formula, symmetry, system, functional, mean lattice thermal conductivity with one isotope of each element at 300 K by the Boltzmann equation in r2SCAN [W/(m K)]
AlAg3In6SiTe13, P1, temperature: 300, ML-r2SCAN+rVV10, 0.93
In3RhS6, Fdd2, temperature: 300, ML-r2SCAN+rVV10, 2.31
NaCaSb, P4/nmm, -, ML-r²SCAN, 2.42
orthorhombic perovskite yttrium scandate, -, temperature: 300, ML-r²SCAN, 3.8